ML estimates for known or invented materials (not simulated directly)

## Hf2SiAu2N2 (space group P63/mmc)
ML-DFT (r2SCAN) results
bulk modulus: 187 GPa

## Ga4CuSr (space group P6/mmm)
ML-DFT (r2SCAN) results
bulk modulus: 62 GPa